Surrogate-model predictions

Task: estimate the surrogate r2SCAN result for diffusing F interstitials in the +1 charge state in SiC (3C).
Answer: migration barrier 2.4 eV

Task: estimate the surrogate HSE06 result for Sr_Al–V_Al pair carrying total charge -4 in Al2O3 (θ-phase).
Answer: diffusion barrier 2.97 eV

Task: estimate the ML-DFT-r2SCAN result for vanadium interstitial migration in monoclinic ZrO₂ (charge state +3).
Answer: migration barrier 2.31 eV

Task: estimate the ML-estimated HSE06 result for vacancy-mediated Br_O (V_O partner) in charge state +3 in Ga2O3 (β-phase).
Answer: long-range migration barrier 2.09 eV

Task: estimate the estimated r2SCAN result for Ti migration by the interstitial mechanism in Si3N4 in P63/m (β-phase, charge +1).
Answer: migration barrier 0.94 eV